These calculated values have been blurred a little, so none is exact.

For In in place of Ge or Si at the interface of Si0.75Ge0.25 on Si(001) (1.69×10¹⁴ per cm²) (remark: the alloy is an ordered stand-in), approximate r2SCAN gives the solute energy relative to the main interface site (Si site, third atomic layer on the Si side) as 0.07 eV.
Approximate r2SCAN+rVV10 puts the rigid work of separation for the Rh (110)/1L h-BN junction at 1.12 J/m^2.
Density functional theory with approximate r2SCAN puts the energy at the top of the highest solute-atom jump for Va_{O}-mediated C_{O} diffusion in corundum alumina (q=0) at about 3.07 eV.
The entry for 1L-CaFI/1L-arsenene (remark: this method failed a lab check: barrier for holes) records the approximate r2SCAN+rVV10 with HSE06 band edges valence band offset (arsenene relative to CaFI) as about 1.50 eV.
In the case of an interfacial N_Ge or N_Si defect in the Si0.5Ge0.5/Si(111) heterostructure (1.95×10¹⁴ atoms/cm²) (remark: another sort of site lies lower; the alloy is an ordered stand-in), the impurity energy on the Ge sublattice in the first atomic plane of Si0.5Ge0.5, referenced to the principal interfacial site from approximate r2SCAN is about -0.02 eV.
For the HfTe2/1L BiOCl junction, the rigid work of separation expected from approximate r2SCAN+rVV10 is about 0.14 J/m^2.
Note that the approximate r2SCAN E_m along [0 0 1] for He_{i} diffusion in zircon-type ZrSiO4 (q=0) is 0.06 eV.
Using approximate r2SCAN+rVV10, we find that the separation work for Au (001) deposited on MoB2 (10−14) is 2.38 J/m^2.
The predicted 3D migration barrier for Al migration by the interstitial mechanism in MgO (Fm-3m, rock-salt, charge +3), using approximate r2SCAN, is about 1.2 eV.
We consider N on O's site next to a vacancy of O in monoclinic ZrO2 (P21/c), for which the approximate r2SCAN (4+/+) CTL above the VBM is about 0.11 eV.
Checked the approximate r2SCAN site energy when replacing germanium in the second atomic layer of Si0.25Ge0.75, with the main interface site taken as zero for As substituting for Ge or Si at the interface of Ge grown on Si0.25Ge0.75(001) (1.59×10¹⁴ atoms/cm²) (remark: the alloy is an ordered stand-in) and got about -0.01 eV.
Turning to Ga_{i} diffusion in ordered ferroelectric Hf0.5Zr0.5O2 (q=+1), the approximate r2SCAN upper bound on the 3D migration barrier amounts to 2.25 eV.
